According to ML-r²SCAN, ScCu6Si2 in P4/mmm has a B/G ratio of 2.77.
According to ML-r²SCAN, Ag3Ir5 in Cm has a B/G ratio of 2.55.
At the ML-r²SCAN level, Ba12Ga9PRh in Im-3m shows a B/G ratio of 1.69.
At the ML-r²SCAN level, La4Ir3Pt in Pmm2 shows a B/G ratio of 4.09.
At the ML-r²SCAN level, La3Ni2Ag3 in F-43m shows a B/G ratio of 3.75.
According to ML-r²SCAN, In3Cu2Zn2P4 in P-3m1 has a B/G ratio of 2.41.
According to ML-r²SCAN+U, ZnCoSnF6 in Cmm2 has a B/G ratio of 3.20.
According to ML-r²SCAN+U, Nb5Ni3Sb12As18Pd2Rh5 in P-1 has a B/G ratio of 1.67.
At the ML-r²SCAN level, GdPdGe in Pm shows a B/G ratio of 2.23.
At the ML-r²SCAN+rVV10 level, Ba4CaSe5 in R-3m shows a B/G ratio of 1.71.
According to ML-r²SCAN+rVV10, SrMn2Sb2 in Pbca has a B/G ratio of 1.79.
At the ML-r²SCAN level, Sr2Ca3P4 in P2_1/c shows a B/G ratio of 1.46.
According to ML-r²SCAN, RbBaH3 in Cmc2_1 has a B/G ratio of 1.62.
According to ML-r²SCAN, KPd(IO3)3 in P-1 has a B/G ratio of 1.68.
According to ML-r²SCAN, Ca5Nb4O15 in P-3m1 has a B/G ratio of 2.10.
According to ML-r²SCAN, PdPt3Pb4 in P-1 has a B/G ratio of 3.74.
According to ML-r²SCAN, Ba7GeN6 in Iba2 has a B/G ratio of 2.67.
At the ML-r²SCAN level, ScRu2Rh in P4/mmm shows a B/G ratio of 2.26.
According to ML-r²SCAN, Zr4VGa3 in I4/mcm has a B/G ratio of 1.80.
According to ML-r²SCAN, SrZr2Al4Fe4SbRu in I4mm has a B/G ratio of 1.67.
According to ML-r²SCAN, YZnAl2 in Cmcm has a B/G ratio of 1.45.
According to ML-r²SCAN, CaGa5 in Immm has a B/G ratio of 2.79.
According to ML-r²SCAN, Ga2Fe6Sn4Ge3 in R3m has a B/G ratio of 2.00.
According to ML-r²SCAN+U, Hg2CuMnO4 in P2/m has a B/G ratio of 3.72.